ML estimates for possibly hypothetical materials (not first-principles results):

[ML-r²SCAN] Sr₂PtGaN (P2₁/m, No. 11): incompressibility = 57 GPa
[ML-HSE06, on the structure from r2SCAN] Ag2HgGeSe2S2 (C2): HSE06 electronic dielectric constant = 7.51